Machine-learning estimates, not calculations

| Crystal | System | Method | Remark | Result |
|---|---|---|---|---|
| alpha-Al2O3 | tungsten at the aluminum position paired with a lithium interstitial | ML-estimated HSE06 | shallow levels aren't counted | transition level below conduction band (+2/+1) 3.4 eV |
| InP | copper at the indium position paired with a chlorine interstitial | ML-HSE06 | shallow levels aren't counted | transition level below conduction band (0/-1) 1.1 eV |